Properties predicted by machine learning for materials that may not exist (not simulated directly):

Formula & Space group & System & Theory & Remark & Result \\
\hline
AgHg$_2$BS$_4$ & Pmn2$_1$ & cobalt substituting for boron & an ML model of the study of a defect (r²SCAN, against HSE06's band edges) & further charges may be stable & defect formation energy E$_f$ (E$_F$ at midgap, most favorable chemical potentials) 0.75 eV \\
Lu$_2$In$_4$S$_9$ & P2$_1$/m & at 300 K & ML-r²SCAN+rVV10 & - & κ$_{lat}$ without phonon-isotope scattering 1.04 W/(m·K) \\
SrBiTaO$_5$(001) & P2$_1$ & - & ML-r2SCAN & - & ionisation energy 5.28 eV \\
amorphous Ge49Al45P6 oxide & - & - & ML-r²SCAN+rVV10 & a learned potential made the glass & Young's modulus E 86 GPa \\
La$_{12}$OCl$_{34}$(021) & Pm & - & ML-r2SCAN & - & ionisation energy 7.68 eV \\
NdPO$_4$ & P2$_1$/m & neodymium vacancy, in the growth that favours it most & ML-r²SCAN with HSE06 band edges & further charges may be stable & formation energy with the Fermi level at midgap 0.34 eV \\
Zr$_8$Ge$_7$Mo$_2$O$_{35}$ & Cmc2$_1$ & - & ML-r2SCAN & - & low-frequency dielectric constant 22.2 \\
AlInAsP & Pm-3 & tin substituting for indium & ML-HSE06 & further charges may be stable & (+/0) CTL above the VBM 1.77 eV \\
Ta$_2$AlC(0001) on top of cubic HfO$_2$(111) & - & - & ML-r²SCAN+rVV10 with HSE06 band edges & this method failed a lab check & barrier height Φ$_{Bn}$ 1.39 eV \\
amorphous N60Si24Ta16 oxide & - & - & ML-r²SCAN+rVV10 & a learned potential made the glass & Young's modulus E 53 GPa \\
Ca$_8$Cr$_4$RhO$_{16}$ & Imm2 & - & ML-r²SCAN+U & without LO-TO splitting & highest Γ-point phonon frequency 746 cm⁻¹ \\
Al$_x$Ga$_{1-x}$Sb (x = 0.5)/AlAs$_{1-x}$Sb$_x$ (x = 0.75) heterojunction on GaSb(001) & - & - & ML-HSE06 + spin-orbit coupling & this method failed a lab check & barrier height for holes going from Al$_{0.5}$Ga$_{0.5}$Sb to AlAs$_{0.25}$Sb$_{0.75}$ 0.32 eV \\